Estimated by a model fitted to DFT

estimated HSE06 run on HfO2 (space group Pca21), Hf on O's site next to Nb on Hf's site (remark: shallow levels aren't counted) finished: transition level above valence band (+7/+5) = 2.07 eV